# Neural-network predictions for real and hypothetical materials

amorphous Si42P22Ta19Hf17 oxide / ML-r2SCAN+rVV10 (remark: a learned potential made the glass) / ρ: 4.24 g/cm3
melt-quenched amorphous Ge53Sb1Se46 / ML-r2SCAN+rVV10 (remark: a learned potential made the glass) / ρ: 4.83 g/cm3
melt-quenched amorphous SiBOxNy (Si:B = 92:8, O:N = 80:20) / ML-r2SCAN+rVV10 (remark: a learned potential made the glass) / ρ: 2.35 g/cm3
melt-quenched amorphous Ge15Se28Te57 / ML-r2SCAN+rVV10 (remark: a learned potential made the glass) / ρ: 5.13 g/cm3
melt-quenched amorphous Al0.65Mg0.35O1.325 / ML-r2SCAN+rVV10 (remark: a learned potential made the glass) / ρ: 3.03 g/cm3
a-Co45P31Ta24 / ML-r²SCAN (remark: a learned potential made the glass) / ρ: 10.47 g/cm3
amorphous Ni57Co22Ta15W6 / ML-r²SCAN (remark: a learned potential made the glass) / ρ: 11.74 g/cm3
melt-quenched amorphous B8Ge8Se84 / ML-r2SCAN+rVV10 (remark: a learned potential made the glass) / ρ: 4.05 g/cm3
melt-quenched amorphous Ta0.64Hf0.22Sr0.14O2.18 / ML-r2SCAN+rVV10 (remark: a learned potential made the glass) / ρ: 7.66 g/cm3
melt-quenched amorphous Si0.59Ta0.24Na0.17O1.865 / ML-r2SCAN+rVV10 (remark: a learned potential made the glass) / ρ: 3.74 g/cm3
amorphous Sb35Te61S4 / ML-r2SCAN+rVV10 (remark: a learned potential made the glass) / ρ: 5.78 g/cm3
amorphous Cu54Zn36Al10 oxide / ML-r2SCAN+rVV10 (remark: a learned potential made the glass) / ρ: 5.27 g/cm3